Machine-learning estimates, not calculations

Compound	Theory	Remark	Result
ζ-Fe2N-type V2C(110)/cubic Fe(110) interface	ML-estimated r2SCAN+rVV10	-	work of interfacial separation 4.73 J m-2
tetragonal CoPt(101)/MgCu2-type HfMo2(111) interface	ML-estimated r2SCAN+rVV10	-	work of interfacial separation 5.02 J m-2
cubic ScPd3(100)/cubic SiGe(110) interface	ML-estimated r2SCAN+rVV10	this method failed a lab check: work of separation	work of interfacial separation 3.38 J m-2
CoAl(110)/BaF2(110) (fluorite type)	ML-estimated r2SCAN+rVV10	this method failed a lab check: a work of adhesion's change between two substrates	work of separation (WoS) 0.46 J m-2